Machine-learning estimates, not calculations

compound; space group; case; method; result
HfZrO4; Pc; La on Hf's site next to S on O's site, an ordered alloy; ML-predicted HSE06; binding energy (positive if bound) for (La_Hf–S_O)⁵⁺ formed from La_Hf⁻ + S_O⁶⁺ 1.38 eV
monoclinic HfO₂; -; Oᵢ–Lu_Hf complex; surrogate HSE06; binding energy (positive if bound) for neutral defects 1.04 eV
β-Ga₂O₃; C2/m; Zn_Ga–Te_O complex; ML-estimated HSE06; binding energy (positive if bound) for (Te_O–Zn_Ga)³⁺ formed from Te_O⁴⁺ + Zn_Ga⁻ 2.4 eV
alpha-quartz SiO₂; P3₂21; Crᵢ–V_O complex; ML-predicted HSE06; binding energy (positive if bound) for (V_O–Crᵢ)²⁺ formed from V_O⁰ + Crᵢ²⁺ 1.22 eV
wurtzite GaN; -; Sb_Ga–Ge_Ga complex; estimated HSE06; binding energy (positive if bound) for neutral defects -0.43 eV
bixbyite In₂O₃; -; Nb_In–Cd_In complex; estimated HSE06; binding energy (positive if bound) for Fermi level in the middle of the gap 1.01 eV
InGaZnO₄; P2/m; Y_Zn–Li_Zn complex, compositionally ordered alloy; ML-predicted HSE06; binding energy (positive if bound) for Fermi level at the valence band maximum 0 eV
alpha-quartz GeO₂; -; Beᵢ–Zn_Ge complex; ML-estimated HSE06; binding energy (positive if bound) for neutral defects 8.32 eV
4H-SiC; P6₃mc; Pt_C–As_Si complex; ML-predicted HSE06; binding energy (positive if bound) for neutral defects 2.13 eV
zincblende GaP; F4̄3m; Te_P–Li_Ga complex; estimated HSE06; binding energy (positive if bound) for Fermi level at the valence band maximum 0.8 eV
zincite (ZnO); -; Zn_O–S_O complex; surrogate HSE06; binding energy (positive if bound) for neutral defects 0.47 eV
cubic GaAs; -; Sb_Ga–Cu_Ga complex; ML-estimated HSE06; binding energy (positive if bound) for (Cu_Ga–Sb_Ga)⁰ formed from Cu_Ga²⁻ + Sb_Ga²⁺ 1.11 eV
alpha-Al₂O₃; -; Cuᵢ–W_Al complex; estimated HSE06; binding energy (positive if bound) for (W_Al–Cuᵢ)⁻ formed from W_Al²⁻ + Cuᵢ⁺ 2.24 eV
sphalerite-type CdTe; -; Nb_Cd–Mn_Cd complex; ML-predicted HSE06; binding energy (positive if bound) for neutral defects 0.5 eV
anatase TiO2; I41/amd; Si on O's site next to interstitial O; surrogate HSE06; binding energy (positive if bound) for (Si_O–Oᵢ)⁰ formed from Si_O²⁺ + Oᵢ²⁻ 1.92 eV
diamond cubic Si; Fd3̄m; Feᵢ–Sn_Si complex; surrogate HSE06; binding energy (positive if bound) for Fermi level at the valence band maximum 0.04 eV